Rough figures, taken from calculations and perturbed at random.

The value we adopt for the approximate HSE06 with spin–orbit coupling band offset CBM(InAs0.4375P0.5625) − CBM(In0.9375Al0.0625P) of InAlP (93.75% In)/InAsP (56.25% P), pseudomorphic on InP(001) is about -0.4 eV.
Method: approximate HSE06 hybrid DFT; property: E_bind (> 0 is attractive) for As_Si^+ + H_i^- → (As_Si–H_i)^0; structure: As on Si's site next to interstitial H in 4H-SiC (P63mc); value: about 0.1 eV.
Here the E_bind (> 0 is attractive) for Si_B^+ + V_B^0 → (Si_B–V_B)^+ for the boron vacancy adjacent to a silicon-on-boron substitution (V_B–Si_B) in cubic boron nitride is given by approximate HSE06 hybrid DFT as about 0.1 eV.
As for Ta solute in Pd at 600 K, the ΔG_seg (bulk → GB) with approximate r2SCAN meta-GGA comes out at about -0.2 eV.
Approximate r2SCAN meta-GGA per-defect segregation energy for the Ru (10-11) GB in a 3× supercell with C at both interstitial site 2 and the large-volume substitutional site: about -0.15 eV.
The table lists the approximate HSE06 hybrid DFT E_bind (> 0 is attractive) for neutral pair from neutral constituents for C on As's site next to Cu on Ga's site in zinc-blende GaAs (F-43m) (remark: C_As–Cu_Ga(0) may not be converged) as 0.0 eV.
Estimated activation energy of diffusion for Ge migration by the vacancy mechanism in Ni (Fm-3m, fcc, on Ni's site, paired with a vacancy of Ni) (approximate r2SCAN meta-GGA): about 3.42 eV.
For Ti migration by the vacancy mechanism in ZnS (F-43m, zinc-blende, on Zn's site, paired with a vacancy of Zn, charge 0), the highest transition state energy for dopant hopping at the approximate r2SCAN meta-GGA level of theory is 1.0 eV.
The short answer is that the approximate r²SCAN with HSE06 band edges p-type Schottky barrier height for c-BN(110) covered by ErS (remark: this method failed its lab check; 4f levels left out) is about 3.6 eV.
Density functional theory with approximate r²SCAN (VASP, relaxed, spin orbit: False) puts the energy of segregation from the bulk for Sb for Ge in the film (site 20, with 7 Ti, 1 Ge and 1 Si as neighbours) at a contact of amorphous Ti0.50(Si,Ge)0.50 on Si0.5Ge0.5, wide sample 6 at -0.37 eV.
Estimated band offset VBM(AlSb) − VBM(BP) for F-43m AlSb(110) on F-43m BP(110) (approximate r²SCAN+rVV10 with HSE06 band edges): 0.8 eV.
In the case of the Mo Σ3(111) grain boundary with S substituted at the tight site, the per-defect segregation energy from approximate r²SCAN (Ansatz, on a learned potential's structure, coarse mesh) is about -2.89 eV.
System: a rhenium-on-tungsten substitution adjacent to a nitrogen-on-selenium substitution (Re_W–N_Se) in 2H-tungsten diselenide (P6_3/mmc) (remark: the donor level of Re_W is probably too deep); functional: approximate HSE06 hybrid DFT; E_bind (> 0 is attractive) for Fermi level at the valence band maximum: about -0.1 eV.
The approximate r2SCAN meta-GGA result for the (2+/+) double donor level above the valence band of the beryllium vacancy adjacent to a boron-on-beryllium substitution (V_Be–B_Be) in wurtzite beryllia is -0.38 eV.
With exchange and correlation described by approximate r²SCAN with hybrid band edges, the conduction band offset (Ca2Sc2O5 relative to 4H-SiC) for the 4H-SiC–a-Ca2Sc2O5 interface (remark: a learned potential made the glass; this method failed a lab check: barrier for electrons) is 0.2 eV.
We consider Se solute in Au at 850 K, for which the approximate r2SCAN meta-GGA solute segregation energy at the strongest trapping site is -0.44 eV.
